{"formula": "Si14H13N3O", "sg": "No. 4", "xc": "ML-r2SCAN+rVV10 shifted to the HSE06 gap", "Abbe value": 10.9}
{"formula": "K3Rb3H5F", "sg": "P-1", "xc": "ML-r2SCAN shifted to the HSE06 gap", "Abbe value": 20.8}
{"formula": "C12H28B10Si2", "sg": "No. 12", "xc": "ML-r2SCAN+rVV10 shifted to the HSE06 gap", "Abbe value": 34.0}
{"formula": "BaCa3Mn4O12", "sg": "No. 2", "xc": "ML-r2SCAN+U shifted to the HSE06 gap", "Abbe value": 8.7}
{"formula": "iodine(I) bromide (IBr)", "sg": "No. 14", "xc": "ML-r2SCAN+rVV10 shifted to the HSE06 gap", "Abbe value": 4.63}
{"formula": "Na3LiSb4F24", "sg": "No. 115", "xc": "ML-r2SCAN shifted to the HSE06 gap", "Abbe value": 83}
{"formula": "CsMgAlF6", "sg": "No. 74", "xc": "ML-r2SCAN shifted to the HSE06 gap", "Abbe value": 116}
{"formula": "Li4MgGe2S7", "sg": "P2/c", "xc": "ML-r2SCAN shifted to the HSE06 gap", "Abbe value": 19.1}
{"formula": "SmHO", "sg": "No. 216", "xc": "ML-r2SCAN shifted to the HSE06 gap", "Abbe value": 28.6}
{"formula": "K2CaCoO3", "sg": "No. 67", "xc": "ML-r2SCAN shifted to the HSE06 gap", "Abbe value": 21.4}
{"formula": "AsC", "sg": "No. 186", "xc": "ML-r2SCAN shifted to the HSE06 gap", "Abbe value": 16.4}
{"formula": "N7H6Zr2", "sg": "No. 14", "xc": "ML-r2SCAN+rVV10 shifted to the HSE06 gap", "Abbe value": 13.4}
{"formula": "K2Ga3SbO8", "sg": "No. 166", "xc": "ML-r2SCAN shifted to the HSE06 gap", "Abbe value": 46.3}
{"formula": "CsSn(CS)2Cl", "sg": "No. 139", "xc": "ML-r2SCAN shifted to the HSE06 gap", "Abbe value": 9.2}
{"formula": "LaBiGa2O6", "sg": "Imm2", "xc": "ML-r2SCAN shifted to the HSE06 gap", "Abbe value": 28.4}
{"formula": "C18H30O24Pb3", "sg": "No. 5", "xc": "ML-r2SCAN+rVV10 shifted to the HSE06 gap", "Abbe value": 48.4}
{"formula": "LaBNb2O8", "sg": "Fmm2", "xc": "ML-r2SCAN shifted to the HSE06 gap", "Abbe value": 28.0}
{"formula": "Rb2PaBr6", "sg": "No. 163", "xc": "ML-r2SCAN+rVV10 shifted to the HSE06 gap", "Abbe value": 38.6}
{"formula": "BaMg2Cl6", "sg": "No. 162", "xc": "ML-r2SCAN+rVV10 shifted to the HSE06 gap", "Abbe value": 49.1}
{"formula": "NiCoCr4O8", "sg": "No. 216", "xc": "ML-r2SCAN+U shifted to the HSE06 gap", "Abbe value": 18.8}
{"formula": "K7Ti2SiH5O7", "sg": "No. 9", "xc": "ML-r2SCAN shifted to the HSE06 gap", "Abbe value": 32.9}
{"formula": "RbY(NH2)4", "sg": "No. 15", "xc": "ML-r2SCAN shifted to the HSE06 gap", "Abbe value": 33.9}
{"formula": "SrWTeO5F2", "sg": "Pc", "xc": "ML-r2SCAN shifted to the HSE06 gap", "Abbe value": 28.2}
{"formula": "Tl2Pb2Si2O7", "sg": "P-3m1", "xc": "ML-r2SCAN shifted to the HSE06 gap", "Abbe value": 19.5}